Machine-learning estimates, not calculations

According to ML-predicted r²SCAN+rVV10, P6/mmm YCu5(10-10) on Cmcm NiB(010) has an ideal work of separation (W_sep) of 2.92 J/m2.
At the ML-predicted r²SCAN+rVV10 level, Pm-3m PrCd (100) with a Fd-3m LaNi2 (100) overlayer shows an ideal work of separation (W_sep) of 2.29 J/m2.
At the ML-predicted r²SCAN+rVV10 level, C2/m niobium ditelluride (20-1) with a Fd-3m LaRu2 (111) overlayer shows an ideal work of separation (W_sep) of 1.78 J/m2.
At the ML-predicted r²SCAN+rVV10 level, P-3m1 HfS2(0001) on P63/mmc LaSeF(0001) shows an ideal work of separation (W_sep) of 0.25 J/m2.
At the ML-predicted r²SCAN+rVV10 level, Pnma gadolinium aluminate (110) with a P6_3/mmc zinc (0001) overlayer (remark: this method failed a lab check: work of separation) shows an ideal work of separation (W_sep) of 0.76 J/m2.
At the ML-predicted r²SCAN+rVV10 level, Fm-3m potassium bromide (110) with a F-43m zinc selenide (110) overlayer shows an ideal work of separation (W_sep) of 0.26 J/m2.
At the ML-predicted r²SCAN+rVV10 level, P4132 Mo3Al2C(110) on Pm-3m Ni3Si(110) shows an ideal work of separation (W_sep) of 4.92 J/m2.
At the ML-predicted r²SCAN+rVV10 level, I4_1md niobium phosphide (001) with a Pm-3n Mo3Ge (100) overlayer shows an ideal work of separation (W_sep) of 5.09 J/m2.
According to ML-predicted r²SCAN+rVV10, P63/mmc Co(0001) on F-43m ScAuSn(100) (remark: this method failed a lab check: work of separation) has an ideal work of separation (W_sep) of 2.89 J/m2.
At the ML-predicted r²SCAN+rVV10 level, CuPd (110) deposited on B-ended aluminium diboride-structured scandium diboride (0001) (remark: this method has passed no lab check, and failed one on pairs that react) shows a separation work of 4.28 J/m2.
At the ML-predicted r²SCAN+rVV10 level, I4/mmm xenon difluoride (101) with an I4/mcm cobalt distannide (101) overlayer (remark: this method failed a lab check: work of separation) shows an ideal work of separation (W_sep) of 1.82 J/m2.
According to ML-predicted r²SCAN+rVV10, Fm-3m K2Pt (110) with a F-43m NiMnSb (111) overlayer (remark: this method failed a lab check: work of separation) has an ideal work of separation (W_sep) of 1.54 J/m2.
According to ML-predicted r²SCAN+rVV10, F-43m aluminum phosphide (100) with a Fm-3m neodymium monosulfide (100) overlayer (remark: this method failed a lab check: work of separation) has an ideal work of separation (W_sep) of 1.53 J/m2.
According to ML-predicted r²SCAN+rVV10, Pm-3m YMg (110) with a P6_3/mmc hafnium (10-11) overlayer has an ideal work of separation (W_sep) of 2.62 J/m2.
At the ML-predicted r²SCAN+rVV10 level, R-3m molybdenum diboride (10-11) with a Pnma diniobium carbide (201) overlayer shows an ideal work of separation (W_sep) of 5.51 J/m2.
According to ML-predicted r²SCAN+rVV10, Pnma MoGe2(100) on P63/mmc ScTe(10-10) has an ideal work of separation (W_sep) of 1.06 J/m2.